Estimates from a network trained on simulations for materials that may not exist (not calculations)

## orthorhombic Mg-Pt-Pd compound Mg2PtPd in Pnna, No. 52
ML-r2SCAN results
R at λ = 633 nm: 67.7 %

## SrCa2Zn2Si2 in R-3m
ML-r2SCAN+rVV10 results
luminous transmittance of a 10 nm thick film: 27.8 %

## hexagonal La4Si3CO12F4 in P-62m, No. 189
ML-r2SCAN results
(k_t²)_max: 1.53 %

## KRb3ScGeBr3F6 in C2/c
ML-HSE06 results
predicted smallest direct band-gap energy Eg,dir: 4.93 eV

## hexagonal K3Ga2H9 (potassium gallium hydride) in P6_3/mmc, No. 194
ML-r2SCAN shifted to the HSE06 gap results
birefringence Δn at 589 nm: 0.050

## tetragonal CrRhTiO6 (chromium rhodium titanium oxide) in P4_2nm, No. 102
ML-r2SCAN+U results
absorptive part of the interband relative permittivity at 5 eV: 7.00

## Sc4Al2O3F12 in P2/m
ML-r2SCAN+rVV10 results
cohesive energy of the solid: 6.14 eV atom⁻¹

## trigonal BaIrTeO6 in P312, No. 149
ML-r2SCAN results
magnon band width: 28 meV